Approximate values from a learned model for real and hypothetical materials:

According to ML-DFT (r2SCAN), orthorhombic Au2InGa [Pmmn, no. 59] has a predicted band gap of 0.00 eV.

At the ML-r2SCAN+U level, triclinic Sr4Mg3Fe3Ni4O20 [P-1, no. 2] shows a predicted band gap of 0.47 eV.

According to ML-DFT (r2SCAN), Nb12WO33 [C2] has a predicted band gap of 2.32 eV.

According to ML-r2SCAN+U, monoclinic Ca8Co5Ni10BO40 [Cm, no. 8] has a predicted band gap of 0.74 eV.